Rough figures, taken from calculations and perturbed at random

Q: What does approximate HSE06 give for the B_Si-N_C complex in 4H-SiC?
A: The binding energy of the neutral pair is 3.83 eV.

Task: estimate the approximate HSE06 result for the nearest-neighbour pair of the C-on-O substitution and C on the O sublattice in monoclinic HfO2 (remark: a level of C_O–C_O may be missing).
Answer: binding energy (positive if they attract) (C_O(-2) + C_O(+1) → C_O–C_O(-1)) 3.62 eV

Q: What does approximate HSE06 give for a V_F vacancy next to a H_i interstitial in fluorite CaF2 (remark: the atom fills the vacancy)?
A: The binding energy with pair and constituents neutral is 4.95 eV.

Task: estimate the approximate HSE06 result for the Mg_Zn-N_O pair in InGaZnO4 (space group P2/m) (an ordered alloy) (remark: Mg_Zn–N_O(+5) has rearranged away from the named sites; Mg_Zn–N_O(+5) may not be converged; N_O(+5) may not be converged).
Answer: binding energy at E_F = the valence band's top -0.27 eV

Q: What does approximate HSE06 give for C at a site normally held by Al directly beside Ti at a site normally held by Al in α-Al2O3 (space group R-3c) (remark: C_Al–Ti_Al(-1) has rearranged away from the named sites)?
A: The reaction energy gain for C_Al(-1) + Ti_Al(0) → C_Al–Ti_Al(-1) is 1.03 eV.

Task: estimate the approximate HSE06 result for magnesium substituting for aluminum next to a vacant nitrogen site in wurtzite AlN.
Answer: fixed-charge binding energy (q = 0) 1.16 eV

Q: What does approximate HSE06 give for Cd on Ga's site next to interstitial Ga in wurtzite GaN?
A: The reaction energy gain for Cd_Ga(-1) + Ga_i(+1) → Cd_Ga–Ga_i(0) is 0.99 eV.

Q: What does approximate HSE06 give for a nearest-neighbor pair of a C_S substitution and C at a S site in tungstenite (WS2) (space group P63/mmc)?
A: The complex binding energy, C_S(0) + C_S(0) → C_S–C_S(0) is 0.75 eV.

Q: What does approximate HSE06 give for Mg on In's site next to a vacancy of P in zinc-blende InP (space group F-43m)?
A: The charge-conserving binding energy for Mg_In(-1) + v_P(+1) → Mg_In–v_P(0) is 0.8 eV.

Q: What does approximate HSE06 give for the nearest-neighbour configuration of one Se atom in place of a host Si atom and the Se-on-Si substitution in diamond cubic Si (space group Fd-3m)?
A: The binding energy of the pair in charge state +2 is 1.73 eV.

Task: estimate the approximate HSE06 result for Ca substituting for Zr paired with Sc at a Zr site in monoclinic ZrO2 (remark: the host may rearrange around Ca_Zr–Sc_Zr(0); the host may rearrange around Ca_Zr(0)).
Answer: binding energy (positive if they attract) (between neutral defects) 0.91 eV

Task: estimate the approximate HSE06 result for the nearest-neighbour configuration of C occupying one As site and one N atom in place of a host As atom in zinc-blende GaAs (space group F-43m).
Answer: complex binding energy, C_As(-1) + N_As(0) → C_As–N_As(-1) 0.2 eV

Task: estimate the approximate HSE06 result for the Si_B-Si_B pair in h-BN (space group P63/mmc).
Answer: binding energy (positive if they attract) (between neutral defects) 1.21 eV

Task: estimate the approximate HSE06 result for substitutional Nb on the Ti sublattice paired with a vacancy on the O site in anatase TiO2.
Answer: binding energy (positive if they attract) (Nb_Ti(+1) + v_O(+2) → Nb_Ti–v_O(+3)) -1.06 eV

Task: estimate the approximate HSE06 result for the Si-on-Y substitution directly beside the Y monovacancy in cubic Y2O3 (space group Ia-3) (remark: Si_Y–v_Y(+2) can rearrange into a lower defect; the host may rearrange around Si_Y–v_Y(+2); a lower state of Si_Y–v_Y(+2) may be missing; the host may rearrange around v_Y(+2); a lower state of v_Y(+2) may be missing).
Answer: pair binding energy for a Fermi level at the host's own trapped hole's level 0.1 eV

Q: What does approximate HSE06 give for a vacancy left by a missing Si atom directly beside interstitial H in sinoite (Si2N2O) (remark: v_Si–H_i(-3) may not be converged; v_Si(-4) may not be converged; v_Si can rearrange into a lower defect)?
A: The binding energy (positive if they attract) (Fermi level at the conduction band's bottom) is -0.03 eV.